Estimated by a model fitted to DFT

Vacancy-assisted diffusion of substitutional barium on carbon sites in 4H-carborundum (2- charge state) was studied in ML-predicted DFT-r2SCAN, where its migration barrier equals 4.3 eV.